Surrogate-model predictions

α-Al2O3, fluorine on the oxygen site next to lutetium in place of one aluminum atom / estimated HSE06 / defect-pair binding energy for F_O(-1) + Lu_Al(0) + e⁻ → F_O–Lu_Al(-2): 1.71 eV
ferroelectric orthorhombic HfO2, Sc_Hf-N_i complex / ML-predicted HSE06 / energy gain upon Sc_Hf(-1) + N_i(0) → Sc_Hf–N_i(-1): 0.15 eV
bulk 2H-WSe2, Na_W-Be_i complex / surrogate HSE06 / binding energy (positive if they attract) (Na_W(-2) + Be_i(+2) → Na_W–Be_i(0)): 2.35 eV
diamond cubic Si (Fd-3m), Mn interstitial directly beside substitutional Pt on the Si site / ML-predicted HSE06 / energy released by the reaction Pt_Si(-1) + Mn_i(+1) → Pt_Si–Mn_i(0): 1.45 eV
zinc-blende GaAs, Mg occupying one Ga site paired with Sb substituting for Ga at nearest-neighbour distance / surrogate HSE06 / binding energy for all-neutral constituents: 1.89 eV
4H-SiC, F atom at an interstitial site next to interstitial N / surrogate HSE06 / binding energy (positive if they attract) (between neutral defects): 2.77 eV
wurtzite GaN, La at a site normally held by Ga immediately neighbouring Ca substituting for Ga / ML-HSE06 / binding energy at E_F = the conduction band's bottom: -0.03 eV
monoclinic ZrO2, Cu substituting for Zr in the first coordination shell of substitutional Ge on the Zr site / ML-HSE06 / equilibrium binding energy at the conduction band's bottom: -0.51 eV
C (Fd-3m), complex of a Sc_C substitution and a Co interstitial / ML-predicted HSE06 / binding energy with the Fermi level at the valence band's top: 1.06 eV
zinc-blende CdTe (F-43m), complex of germanium substituting for cadmium and silicon at a tellurium site / surrogate HSE06 / energy gain upon Ge_Cd(0) + Si_Te(-2) → Ge_Cd–Si_Te(-2): 0.53 eV
low quartz (SiO2), extra, interstitial K atom beside a F_i interstitial / surrogate HSE06 / binding energy in the neutral charge state: 6.95 eV
wurtzite ZnO (P63mc), nearest-neighbour pair of Mo occupying one Zn site and As on the Zn sublattice / ML-estimated HSE06 / binding energy with pair and constituents neutral: 0.14 eV